Estimates from a network trained on simulations for possibly hypothetical materials (not first-principles results).

- Ba2Nd3In3B6O20 (P21/m), at 300 K: ML-r2SCAN thermal diffusivity α (lattice only) 1.0 mm²/s
- In8RaSe14Sr (No. 31), at T = 300 K: ML-r2SCAN thermal diffusivity α (lattice only) 0.29 mm²/s
- Ba3InS6Sc (No. 167), at T = 300 K: ML-r2SCAN+rVV10 thermal diffusivity α (lattice only) 1.4 mm²/s
- O3ScSm (No. 5), at T = 300 K: ML-r2SCAN thermal diffusivity α (lattice only) 1.9 mm²/s
- FeMnNiO3 (No. 11), at T = 300 K: ML-r2SCAN+rVV10 thermal diffusivity α (lattice only) 1.9 mm²/s
- Sr7NiIr2O12 (C2/m), at 300 K: ML-r2SCAN+U thermal diffusivity α (lattice only) 1.0 mm²/s
- AsLa2MnO8 (No. 119), at T = 300 K: ML-r2SCAN+U thermal diffusivity α (lattice only) 3.0 mm²/s
- NP (No. 160), at T = 300 K: ML-r2SCAN+rVV10 thermal diffusivity α (lattice only) 38 mm²/s
- Al2BiInSb2 (No. 115), at T = 300 K: ML-r2SCAN thermal diffusivity α (lattice only) 11 mm²/s
- rubidium trifluorozincate (No. 62), at T = 300 K: ML-r2SCAN thermal diffusivity α (lattice only) 0.7 mm²/s
- As4Bi6CaO20 (No. 2), at T = 300 K: ML-r2SCAN thermal diffusivity α (lattice only) 0.5 mm²/s
- MgMn3S4 (Pmn21), at 300 K: ML-r2SCAN+rVV10 thermal diffusivity α (lattice only) 7 mm²/s
- AgAsTeO6 (P-31c), at 300 K: ML-r2SCAN thermal diffusivity α (lattice only) 2.1 mm²/s
- GeSe5Sr4 (No. 79), at T = 300 K: ML-r2SCAN+rVV10 thermal diffusivity α (lattice only) 1.0 mm²/s
- Ba2CoO6Sb (No. 139), at T = 300 K: ML-r2SCAN+U thermal diffusivity α (lattice only) 2.1 mm²/s
- Li2Mn2O3 (R-3m), at 300 K: ML-r2SCAN+U thermal diffusivity α (lattice only) 2.0 mm²/s
- As2Cu15La12O35 (No. 14), at T = 300 K: ML-r2SCAN+U thermal diffusivity α (lattice only) 0.7 mm²/s
- Na2MgZn2Se4 (C2/m), at 300 K: ML-r2SCAN+rVV10 thermal diffusivity α (lattice only) 0.6 mm²/s
- BaSc2PtO5 (P4/mbm), at 300 K: ML-r2SCAN thermal diffusivity α (lattice only) 1.5 mm²/s
- Al3Ca2F15Sr (No. 15), at T = 300 K: ML-r2SCAN+U thermal diffusivity α (lattice only) 0.7 mm²/s
- NiSc2O4 (P4122), at 300 K: ML-r2SCAN+U thermal diffusivity α (lattice only) 6 mm²/s
- NaPrTe2 (No. 166), at T = 300 K: ML-r2SCAN+rVV10 thermal diffusivity α (lattice only) 1.9 mm²/s
- Sr2MgP2 (Cmc21), at 300 K: ML-r2SCAN+rVV10 thermal diffusivity α (lattice only) 2.4 mm²/s
- Cl3CrO (No. 76), at T = 300 K: ML-r2SCAN+U thermal diffusivity α (lattice only) 0.5 mm²/s
- Cd2CoGeTe4 (No. 121), at T = 300 K: ML-r2SCAN+rVV10 thermal diffusivity α (lattice only) 2.4 mm²/s
- InSiTe (No. 166), at T = 300 K: ML-r2SCAN+rVV10 thermal diffusivity α (lattice only) 10 mm²/s
- BaO6PtTe (No. 149), at T = 300 K: ML-r2SCAN thermal diffusivity α (lattice only) 4 mm²/s
- As2Ge2Mg2PSb (No. 6), at T = 300 K: ML-r2SCAN thermal diffusivity α (lattice only) 7 mm²/s
- Au2BiPRb4 (No. 38), at T = 300 K: ML-r2SCAN+rVV10 thermal diffusivity α (lattice only) 0.5 mm²/s
- CuLuTe3 (No. 62), at T = 300 K: ML-r2SCAN thermal diffusivity α (lattice only) 0.8 mm²/s
- SrSe3 (P-421m), at 300 K: ML-r2SCAN+rVV10 thermal diffusivity α (lattice only) 0.7 mm²/s
- AsLiMg (No. 216), at T = 300 K: ML-r2SCAN thermal diffusivity α (lattice only) 6 mm²/s